Machine-learning estimates for real and hypothetical materials (not simulated directly).

junction between InAsP (P content 81.25%) and Zn0.375Mg0.625Se0.875Te0.125, strained to InP (001) by ML-HSE06 + spin-orbit coupling (remark: this method failed a lab check) → electron barrier from the first layer into the second 0.68 eV
BiTlS4 (P2_1/c) by ML-r2SCAN, quasi-harmonic to first order → mean linear thermal expansion at 300 K by r2SCAN 21.5 10⁻⁶/K